Surrogate-model predictions

* Cu$_{3}$Ge(100) (Pmmn)/Ta$_{3}$B$_{2}$(111) (P4/mbm): surrogate r2SCAN+rVV10 work per unit area to separate the interface into two free surfaces 4.01 J/m²
* As(0001) (R$\bar{3}$m)/WP$_{2}$(010) (Cmc2$_{1}$): surrogate r2SCAN+rVV10 work per unit area to separate the interface into two free surfaces 0.44 J/m²
* Fe(110) coating on 4H-structured SiC(11$\bar{2}$0): surrogate r2SCAN+rVV10 (remark: this method failed its lab check) reversible work per unit area to separate the interface into two free surfaces 3.71 J/m²
* TiTe$_{2}$(0001) (P$\bar{3}$m1)/W$_{2}$B(101) (I4/mcm): surrogate r2SCAN+rVV10 work per unit area to separate the interface into two free surfaces 1.62 J/m²
* NbIr(100) (P4/mmm)/Pd(110) (Fm$\bar{3}$m): surrogate r2SCAN+rVV10 work per unit area to separate the interface into two free surfaces 6.31 J/m²
* Fm-3m LaBi(100) on I4/mcm Hf2Si(211): surrogate r2SCAN+rVV10 work per unit area to separate the interface into two free surfaces 1.81 J/m²
* LaRh$_{2}$(111) (Fd$\bar{3}$m)/Pd$_{3}$Sn(111) (Pm$\bar{3}$m): surrogate r2SCAN+rVV10 work per unit area to separate the interface into two free surfaces 2.71 J/m²
* In(001) (I4/mmm)/Bi$_{2}$O$_{2}$Te(101) (I4/mmm): surrogate r2SCAN+rVV10 (remark: this method failed a lab check: work of separation) work per unit area to separate the interface into two free surfaces 0.66 J/m²
* TaNi$_{2}$(110) (I4/mmm)/V$_{3}$S(110) (I$\bar{4}$2m): surrogate r2SCAN+rVV10 work per unit area to separate the interface into two free surfaces 3.77 J/m²
* Os(0001) coating on corundum-structured In$_{2}$O$_{3}$(11$\bar{2}$0): surrogate r2SCAN+rVV10 (remark: this method failed a lab check: a work of adhesion's change between two substrates) reversible work per unit area to separate the interface into two free surfaces 1.96 J/m²
* Sr(001) coating on BeAl$_{2}$O$_{4}$(100): surrogate r2SCAN+rVV10 (remark: this method failed a lab check: a work of adhesion's change between two substrates) reversible work per unit area to separate the interface into two free surfaces 2.1 J/m²
* BiVO$_{4}$(010) (Pbcn)/Sr$_{2}$Ge(100) (Pnma): surrogate r2SCAN+rVV10 work per unit area to separate the interface into two free surfaces 1.21 J/m²
* I4/mmm La2O2Te(101) on I41/amd GdVO4(100): surrogate r2SCAN+rVV10 work per unit area to separate the interface into two free surfaces 0.8 J/m²
* HfSiS(001) (P4/nmm)/Ag(100) (Fm$\bar{3}$m): surrogate r2SCAN+rVV10 work per unit area to separate the interface into two free surfaces 0.87 J/m²
* Nb$_{2}$GaC(0001) (P6$_{3}$/mmc)/Zr$_{2}$N$_{2}$S(0001) (P6$_{3}$/mmc): surrogate r2SCAN+rVV10 (remark: this method failed a lab check: work of separation) work per unit area to separate the interface into two free surfaces 3.63 J/m²
* K(110) coating on VC(001): surrogate r2SCAN+rVV10 (remark: this method has passed no lab check, and failed one on pairs that react) reversible work per unit area to separate the interface into two free surfaces 0.84 J/m²